KRb2AsS4 (P6322)
functional: ML-r²SCAN+rVV10 shifted to the HSE06 gap
long-wavelength index of refraction: 1.91

Sc2SeS2 (Immm)
functional: ML-r²SCAN+rVV10 and r²SCAN
m* (hole polaron): 0.52 m_e

La2MnCaO6 (P2_1/c)
functional: ML-r²SCAN+U
Debye temp.: 477 K

BaPdZn2 (R-3m)
functional: ML-DFT-r2SCAN
SOC-corrected formation energy: -0.46 eV per atom

ScOsB4 (Pbam)
functional: ML-DFT-r2SCAN
density of states at the Fermi energy: 0.161 per eV per atom

Mg2SnSiAs4 (I-4), As-site vacancy (V(As)), at the defect's most favorable μ limit
functional: ML-r²SCAN with HSE06 band edges
remark: further charges may be stable
defect formation energy at the valence band maximum (q = -1): 3.27 eV

CsNaTcF6 (P4/ncc)
functional: ML-r²SCAN shifted to the HSE06 gap
direct optical absorption onset E_onset at 1 μm⁻¹: 5.29 eV

ScCa6Al2 (C2/m)
functional: ML-DFT-r2SCAN
absorptive part of the interband relative permittivity at 3 eV: 5.27

P25.7Sr12.7O30.8N30.8 glass
functional: ML-r²SCAN+rVV10
remark: a learned potential made the glass
avg. bond length: 2.118 Å

ScMo2C2 (C2/c)
functional: ML-DFT-r2SCAN
absorptive part of the interband relative permittivity at 3 eV: 14.7

Zr6IrSb2 (P-62m)
functional: ML-r²SCAN+rVV10
spin polarization at EF: -1 %

KCl (I4/mmm)
functional: ML-r²SCAN+rVV10
effective mass of conduction electrons within the a–b plane: 0.44 m_e